These calculated values have been blurred a little, so none is exact

According to approximate HSE06, S occupying one O site and substitutional W on the Hf site side by side in monoclinic HfO2 (remark: a level of S_O–W_Hf may be missing) has a binding energy (positive if they attract) (S_O(0) + W_Hf(+1) → S_O–W_Hf(+1)) of 0.38 eV. At the approximate HSE06 level, a single Zr atom replacing Si paired with one P atom in place of a host Si atom at nearest-neighbour distance in α-quartz SiO2 shows a stabilization energy of the pair in P_Si(+1) + Zr_Si(0) → P_Si–Zr_Si(+1) of 0.52 eV.